Estimates from a network trained on simulations for possibly hypothetical materials (not simulated directly).

At the ML-r²SCAN+U level, FeBaSbO<sub>6</sub> (R3, No. 146) shows an electron effective mass of 5.5 m0.